Surrogate-model predictions

| compound | case | theory | result |
|---|---|---|---|
| ferroelectric orthorhombic hafnium(IV) oxide | defect pair of a scandium atom occupying a hafnium lattice site and a niobium atom occupying a hafnium lattice site | ML-predicted hybrid DFT (HSE06) | binding energy (positive if they attract) (Fermi level at the conduction band's bottom) -0.5 eV |
| elemental silicon-I | defect pair of chromium at an interstitial site and a substitutional antimony impurity | ML-estimated hybrid DFT (HSE06) | binding energy (positive if they attract) (Sb_Si(+1) + Cr_i(+1) → Sb_Si–Cr_i(+2)) -0.36 eV |
| sapphire (aluminum(III) oxide) | defect pair of a tantalum atom occupying an aluminum lattice site and a carbon atom occupying an oxygen lattice site | ML-hybrid DFT (HSE06) | binding energy (positive if they attract) (C_O(+3) + Ta_Al(+2) → C_O–Ta_Al(+5)) -1.74 eV |
| α-gallium mononitride | defect pair of carbon at an interstitial site and a sulfur atom occupying a nitrogen lattice site | estimated hybrid DFT (HSE06) | binding energy (positive if they attract) (S_N(+1) + C_i(0) → S_N–C_i(+1)) -0.14 eV |